Rough figures, taken from calculations and perturbed at random

monoclinic HfO2, S_O-W_Hf complex; approximate HSE06 (remark: S_O–W_Hf(+6) may not be converged; the host may rearrange around S_O–W_Hf(+6); a level of S_O–W_Hf may be missing); complex binding energy, S_O(+4) + W_Hf(+2) → S_O–W_Hf(+6) -1.71 eV